A fitted model's guesses (not simulated directly)

CuZnLa (Pnma) was studied in ML-DFT (r2SCAN), where its ΔHf equals -0.27 eV atom⁻¹. Cu2Rb2O3 (Ima2) was studied in ML-r2SCAN+U+rVV10, where its ΔHf equals -1.05 eV atom⁻¹. AgRb4CsP2 (P6_3/mmc) was studied in ML-r2SCAN+rVV10, where its ΔHf equals -0.36 eV atom⁻¹. Ag2ZnSn (P4/mmm) was studied in ML-DFT (PBEsol), where its ΔHf equals 0.05 eV atom⁻¹. AlBeBO4 (I-4) was studied in ML-hybrid DFT (HSE06), where its ΔHf equals -2.82 eV atom⁻¹. Within ML-r2SCAN+rVV10, ordered Sn0.25Ge0.75As (Amm2) is found to have a ΔHf of 0.00 eV atom⁻¹. Within ML-r2SCAN+U, VSbF5 (C2/c) is found to have a ΔHf of -2.62 eV atom⁻¹. CuLa2Ge3 (Fmmm) was studied in ML-DFT (r2SCAN), where its ΔHf equals -0.82 eV atom⁻¹.